Machine-learning estimates, not calculations

When Si(i) migration in zincblende boron arsenide (#216) (+4 charge state) is calculated with estimated r2SCAN meta-GGA, the migration barrier is 2.51 eV.
When P on the As site adjacent to interstitial vanadium in zincblende gallium arsenide (#216) is calculated with ML-HSE06 hybrid DFT, the association energy for (P(As)–vanadium(i))^0 formed from P(As)^0 + vanadium(i)^0 (positive if bound) is 0.2 eV.
We ran ML-predicted HSE06 hybrid DFT on the O vacancy adjacent to interstitial Cr in monoclinic hafnium oxide (#14) and found that its association energy for (V(O)–Cr(i))^+6 formed from V(O)^+2 + Cr(i)^+4 (positive if bound) is -1.37 eV.
When C on the Si site adjacent to Mg on the Si site in beta-silicon nitride (#176) is calculated with estimated HSE06 hybrid DFT (remark: shallow levels aren't counted), the (-2/-4) charge transition level above the VBM is 5.07 eV.
When Lu on the Ga site adjacent to interstitial Li in zincblende gallium antimonide is calculated with ML-estimated HSE06 hybrid DFT, the association energy for (Lu(Ga)–Li(i))^+1 formed from Lu(Ga)^0 + Li(i)^+1 (positive if bound) is 0.1 eV.
We ran surrogate HSE06 hybrid DFT on Hf on the Ge site adjacent to interstitial Mn in rutile germanium dioxide (remark: shallow levels aren't counted) and found that its (+2/+1) charge transition level above the VBM is 2.38 eV.
We ran ML-estimated HSE06 hybrid DFT on F on the O site adjacent to interstitial Ni in rhombohedral lanthanum aluminate (#167) and found that its association energy for (F(O)–Ni(i))^-1 formed from F(O)^+1 + Ni(i)^0 + 2 e⁻ (positive if bound) is 0.41 eV.
We ran ML-estimated HSE06 hybrid DFT on Au on a lattice site adjacent to interstitial K in diamond (carbon) (remark: shallow levels aren't counted) and found that its (+1/0) charge transition level below the CBM is 4.35 eV.
When Sb on the B site adjacent to Si on the B site in hexagonal boron nitride is calculated with estimated HSE06 hybrid DFT, the association energy for (Sb(B)–Si(B))^-2 formed from Sb(B)^-1 + Si(B)^-1 (positive if bound) is 0.59 eV.
We ran ML-HSE06 hybrid DFT on Mn on Zr's site next to Y on Zr's site in monoclinic ZrO2 (P21/c) and found that its association energy for Fermi level at the host's own trapped hole's level (positive if bound) is 0.24 eV.
When Bi migration by the interstitial mechanism in Ga2O3 (C2/m) (β-phase, charge +3) is calculated with estimated r2SCAN meta-GGA, the migration barrier is 1.37 eV.
We ran surrogate HSE06 hybrid DFT on Al on the Ca site adjacent to Mg on the Ca site in fluorite calcium fluoride (remark: shallow levels aren't counted) and found that its (+1/0) charge transition level above the VBM is 8.41 eV.
When Hf migration by the interstitial mechanism in SiC (P63mc) (4H, charge +1) is calculated with ML-estimated HSE06 hybrid DFT, the migration barrier is 2.3 eV.
When Zn on the Al site adjacent to interstitial C in B3 aluminum arsenide is calculated with ML-estimated HSE06 hybrid DFT (remark: shallow levels aren't counted), the (+1/0) charge transition level above the VBM is 0.76 eV.
When As on Mg's site next to Be on Mg's site in MgO (Fm-3m) is calculated with ML-predicted HSE06 hybrid DFT, the association energy for (As(Mg)–Be(Mg))^-2 formed from As(Mg)^-1 + Be(Mg)^-1 (positive if bound) is 1.08 eV.
We ran ML-HSE06 hybrid DFT on Y on W's site next to interstitial vanadium (V, which isn't a vacancy) in 2H-WS2 (P63/mmc) and found that its association energy for (Y(W)–vanadium(i))^0 formed from Y(W)^-2 + vanadium(i)^+2 (positive if bound) is 2.14 eV.